Estimated by a model fitted to DFT

zinc-blende ZnS (F-43m), Ga on Zn's site next to Mn on Zn's site by ML-estimated HSE06 hybrid DFT (remark: shallow levels aren't counted) => (+/0) defect level below the bottom of the conduction band 1.17 eV
zinc blende indium(III) phosphide, pair made of a vanadium interstitial defect and a Se-for-P substitution by estimated HSE06 hybrid DFT (remark: shallow levels aren't counted) => (+/0) defect level below the bottom of the conduction band 0.1 eV
monoclinic HfO2 (P21/c), La on Hf's site next to interstitial N by ML-HSE06 hybrid DFT (remark: shallow levels aren't counted) => (0/-) defect level below the bottom of the conduction band 2.85 eV
Si2N2O (Cmc21), S on N's site next to Si on O's site by ML-estimated HSE06 hybrid DFT (remark: shallow levels aren't counted) => (3+/2+) defect level below the bottom of the conduction band 6.48 eV
alpha-quartz SiO2 (P3221), Ga on O's site next to Ga on Si's site by estimated HSE06 hybrid DFT (remark: shallow levels aren't counted) => (4+/3+) defect level below the bottom of the conduction band 7.14 eV
rock salt magnesia, N_{O}-Cl_{O} associate by ML-estimated HSE06 hybrid DFT (remark: shallow levels aren't counted) => (4+/2+) defect level below the bottom of the conduction band 6.45 eV
zinc-blende ZnSe (F-43m), vacancy of Zn next to interstitial O by surrogate HSE06 hybrid DFT (remark: shallow levels aren't counted) => (-/2-) defect level below the bottom of the conduction band 1.31 eV
rutile germania, I_{O}-Al_{Ge} associate by surrogate HSE06 hybrid DFT (remark: shallow levels aren't counted) => (2+/+) defect level below the bottom of the conduction band 3.09 eV